# Approximate values from a learned model for possibly hypothetical materials (not first-principles results)

ML-r2SCAN with HSE06 band edges run on Hf5Si3 on Si(110) (remark: this method failed a lab check) finished: electron barrier = 0.38 eV
ML-DFT-HSE06 run on C10H10N8Ni (space group P-1), Tm on Ni's site (remark: further charges may be stable; 4f levels left out) finished: transition level above valence band (+1/0) = 2.55 eV
ML-r2SCAN on a learned potential's paths run on Ti₄Sr₃NiO₁₂ (space group I4mm), O vacancy diffusion, ion charge: -2, path: the easiest finished: migration barrier = 0.61 eV
ML-DFT-HSE06 run on SiC (space group R3m), interstitial H atom (remark: further charges may be stable) finished: transition level above valence band (+1/0) = 2.14 eV
an ML model of the study of a defect (r2SCAN+rVV10, against HSE06's band edges) run on AsP (space group Pnnm), interstitial H atom (remark: further charges may be stable) finished: defect's formation energy in mid-gap, under the growth that favours it = 1.38 eV
ML-DFT-r2SCAN run on Ru₄Y₃Ge₁₂ (space group Cmce), Ru/Ge site exchange, charge: 0 finished: energy to exchange two nearby atoms = 2.23 eV
an ML model of the study of adsorption in HSE06+D4 (starting from r2SCAN's structures) run on (101̄0) Pt₂PdSb₃ surface (space group P6₃/mmc) finished: adsorption energy of OH by HSE06+D4 = 0.41 eV
ML-DFT-r2SCAN run on CeNb6CrS2O10 (space group R-3m) finished: bulk modulus = 175 GPa
ML-r2SCAN+rVV10 run on InCuI₃Br (space group P1) finished: mean electron mass = 0.51 electron masses
ML-r2SCAN+rVV10 with HSE06 band edges run on cubic C(111)/SiC(100) [F4̄3m] heterojunction finished: valence offset (film less substrate) = 0.39 eV
ML-r2SCAN with HSE06 band edges run on GaInBa₂O₅ (space group Imma), Sn replacing In (remark: further charges may be stable) finished: transition level above valence band (+1/0) = 2.89 eV
ML-HSEsol run on CaGeSm₂O₆ (space group R3̄) (remark: 4f levels left out) finished: predicted band gap = 6.17 eV
ML-DFT-HSE06 run on Li3AsO4 (space group P-43n), neutral O vacancy, O-rich finished: defect formation energy = 3.35 eV
ML-RPBE run on (122) Tm₂YGeSi₄ surface (space group Amm2) finished: adsorption energy of N by RPBE = -0.69 eV
ML-r2SCAN+rVV10 run on K8Te7S (space group P-62m) finished: energy of formation = -1.02 eV per atom
ML-r2SCAN+rVV10 run on Mg3Zn2O5 (space group C2/m), (001) surface finished: surface energy = 1.32 J/m²